Surrogate-model predictions for materials that may not exist.

At the ML-PBEsol level, In1 Li1 Pt1 (space group P-6m2) shows an E_f of -0.53 eV per atom.
According to an ML model of the study of a defect (r²SCAN+rVV10, against HSE06's band edges), indium on the calcium site (In_Ca) in Ag1 Ca1 F1 S1 (space group P4/nmm) (remark: further charges may be stable) has an energy of formation of the defect with the Fermi energy at the gap centre, in the growth limit that favours it of 1.16 eV.
At the ML-r²SCAN+rVV10 level, F and O on each other's sites in C20H20F6O4TeS12 (space group P-1) (charge: 0) shows an energy cost of swapping two nearby atoms of 1.73 eV.
According to ML-r²SCAN+rVV10, Be1 Rb4 Se7 (space group Pnnn) has an average linear thermal expansivity at T = 300 K of 26.4 ppm/°C.
At the ML-r2SCAN level, Au4 Ni1 (space group C2/m) shows a shear modulus of elasticity of 27.3 GPa.
According to an ML model of a dielectric-dependent hybrid+SOC, BaZr0.5Ti0.5O3/Ba0.5Ca0.5Hf0.5Ti0.5O3 on Ba0.5Pb0.5HfO3(001) (remark: this method failed a lab check) has a conduction band offset Ec(Ba0.5Ca0.5Hf0.5Ti0.5O3) − Ec(BaZr0.5Ti0.5O3) of 0.09 eV.
According to ML-r²SCAN+rVV10, a neutral S vacancy in Na2SiS3 (space group Cc) (S-rich) has an E_f of 2.58 eV.
According to ML-r2SCAN, Ca1 Ir1 O6 Zn2 (space group C2/c) has an effective hole mass of 4.1 m₀.
According to ML-r2SCAN, the (0001) surface of Bi6 Mo1 O6 S6 (space group R3m) (from the bulk band edges) has a VBM depth below vacuum of 6.03 eV.
At the ML-r²SCAN+rVV10 level, Fd-3m TiW(100) [bcc (100)] on P-3m1 MgO2H2(0001) (remark: this method failed a lab check) shows an interfacial work of separation of 0.64 J/m^2.
According to ML-HSE06, the (001) surface of KSrI2F (space group P4/nmm) (from the bulk band edges) has a VBM depth below vacuum of 6.65 eV.
According to ML-r2SCAN, AgC3N4H2 (space group P2_1/c) has a static relative permittivity of 5.52.